Machine-learning estimates, not calculations

| crystal | space group | system | theory | remark | result |
|---|---|---|---|---|---|
| monoclinic HfO2 | #14 | substitutional As impurity at the Hf site adjacent to F in an interstitial position | ML-estimated DFT-HSE06 | shallow levels aren't counted | (+1/0) donor level above the valence band 0.96 eV |
| diamond (C) | - | substitutional O adjacent to the C self-interstitial | surrogate DFT-HSE06 | shallow levels aren't counted | (0/-1) acceptor level above the valence band 3.72 eV |